Estimated by a model fitted to DFT

Crystal	System	Theory	Remark	Location of ε(+2/0) above the valence band edge [eV]
bixbyite In2O3	Si replacing an In atom beside Ga substituting for O	ML-predicted HSE06	shallow levels aren't counted	2.02